Within ML-r2SCAN+rVV10, SiTe2 in bilayer form (remark: this method failed a lab check) is found to have a separation work of 0.296 J m⁻².

Pt(110)/HgCdTe2(100) [zincblende (110)] was studied in ML-r2SCAN+rVV10 (remark: this method failed a lab check), where its interface separation energy equals 2.18 J m⁻².

Within ML-r2SCAN+rVV10, amorphous Sr40Si44S16 (remark: a learned potential made the glass) is found to have a formation energy of -0.88 eV/atom.

Hf3GeO8 (No. 71) was studied in ML-r2SCAN meta-GGA, where its average linear thermal expansion coefficient at 300 K equals 5.2 10⁻⁶/K.